These calculated values have been blurred a little, so none is exact

Compound, Space group, Case, Functional, Remark, Result
baddeleyite (zirconium oxide), -, carbon-for-oxygen substitution next to a niobium-for-zirconium substitution, approximate HSE06, the host may rearrange around C_O–Nb_Zr(+5); C_O–Nb_Zr(+5) may not be converged; the host may rearrange around C_O(+4), binding energy of the complex (positive if bound) for C_{O}^{4+} + Nb_{Zr}^{+} ⇌ (C_{O}–Nb_{Zr})^{5+} -0.86 eV
wurtzite GaN, P63mc, Mg on Ga's site next to interstitial Be, approximate HSE06, -, binding energy of the complex (positive if bound) for neutral defects 4.46 eV
sapphire (aluminium oxide), -, germanium-for-aluminum substitution next to a titanium-for-aluminum substitution, approximate HSE06, -, binding energy of the complex (positive if bound) for neutral defects -0.04 eV
cubic gallium(III) arsenide, -, silicon-for-gallium substitution next to a tellurium-for-arsenic substitution, approximate HSE06, -, (2+/0) CTL above the VBM 1.3 eV